Estimates, from a fitted model

compound | ML-estimated polycrystalline bulk modulus [GPa]
PSYZn 75
Fe1.24Mg0.76SiO4 144
Zr0.05Pd0.95Te2 62
Cs0.5K0.5O1.87 20.5
Sc0.5Zr0.4F3.5 66
Cd2SIn 41.3
AgGe2O6V 109
BCoCr2 253
Nd0.2Sr1.8NiO4 124
CrO6Tb2 128
SmInTe 52
OSbZn 58
Br7Cs3Li3Na 16.6
C2K2NiO6 48.3
ClCoS 33.9
O8PbSrW2 78
Be2Dy4KNO11 127
CdNaSb 30.8
Co0.8Fe0.2Sb2O4F0.49 57
BNiSi 199
AgGaGe2O6 116
BaGe2O8Sr2Zn 91
RbCuBr3 15.2
O7Pd2Sb2 (Fd-3m) 175
K3AuF6 30.8
La0.99Ce0.01H1.9 64
GeH2 10.3
CuSiF6 26.5
CaMg3O12Ti4 (Im-3) 188
Cu3V 141
Ce0.0769Ga0.5154Cu0.0326Fe0.3751 119
P2TeI (C2/m) 25.0